* amorphous Zr57Hf23Si20 oxide: ML-r2SCAN with HSE06's shift (remark: a learned potential made the glass; this method failed a lab check) predicted Tauc optical gap 5.31 eV
* amorphous Sb33Ge4Se63: ML-r2SCAN with HSE06's shift (remark: a learned potential made the glass; this method failed a lab check) predicted Tauc optical gap 1.43 eV
* amorphous Zr–As–Se (31 at.% Zr, 48 at.% As and 21 at.% Se): ML-r2SCAN with HSE06's shift (remark: a learned potential made the glass; this method failed a lab check) predicted Tauc optical gap 1.84 eV
* amorphous LaLiAlYOx (La:Li:Al:Y = 42:25:19:14): ML-r2SCAN with HSE06's shift (remark: a learned potential made the glass; this method failed a lab check) predicted Tauc optical gap 5.24 eV
* amorphous AlSiOx (Al:Si = 66:34): ML-r2SCAN with HSE06's shift (remark: a learned potential made the glass; this method failed a lab check) predicted Tauc optical gap 6.01 eV
* amorphous Sb53Se40Hf7: ML-r2SCAN with HSE06's shift (remark: a learned potential made the glass; this method failed a lab check) predicted Tauc optical gap 0.70 eV
* amorphous Si84Mg16 oxynitride with 50% N: ML-r2SCAN with HSE06's shift (remark: a learned potential made the glass; this method failed a lab check) predicted Tauc optical gap 5.14 eV
* amorphous Zr-Si-La-O-N (cation ratio Zr:Si:La = 82:11:7, N/(N+O) = 0.17): ML-r2SCAN with HSE06's shift (remark: a learned potential made the glass; this method failed a lab check) predicted Tauc optical gap 3.87 eV
* amorphous Si–Te–Se–S (25 at.% Si, 37 at.% Te, 31 at.% Se and 7 at.% S): ML-r2SCAN with HSE06's shift (remark: a learned potential made the glass; this method failed a lab check) predicted Tauc optical gap 1.23 eV
* amorphous Ge–Te–Se (13 at.% Ge, 30 at.% Te and 57 at.% Se): ML-r2SCAN with HSE06's shift (remark: a learned potential made the glass; this method failed a lab check) predicted Tauc optical gap 1.06 eV
* amorphous Ag–Ge–Sb (14 at.% Ag, 44 at.% Ge and 42 at.% Sb): ML-r2SCAN with HSE06's shift (remark: a learned potential made the glass; this method failed a lab check) predicted Tauc optical gap 0.27 eV
* amorphous Hf86Lu8Si6 oxynitride with 12% N: ML-r2SCAN with HSE06's shift (remark: a learned potential made the glass; this method failed a lab check) predicted Tauc optical gap 4.34 eV
* amorphous HfMgZrOx (Hf:Mg:Zr = 65:21:14): ML-r2SCAN with HSE06's shift (remark: a learned potential made the glass; this method failed a lab check) predicted Tauc optical gap 5.44 eV
* amorphous GaWSiZnOx (Ga:W:Si:Zn = 34:27:23:16): ML-r2SCAN with HSE06's shift (remark: a learned potential made the glass; this method failed a lab check) predicted Tauc optical gap 4.42 eV
* amorphous Hf37Zr34C29 oxide: ML-r2SCAN with HSE06's shift (remark: a learned potential made the glass; this method failed a lab check) predicted Tauc optical gap 5.17 eV
* amorphous Al–Ag–Te–S (27 at.% Al, 22 at.% Ag, 26 at.% Te and 25 at.% S): ML-r2SCAN with HSE06's shift (remark: a learned potential made the glass; this method failed a lab check) predicted Tauc optical gap 1.57 eV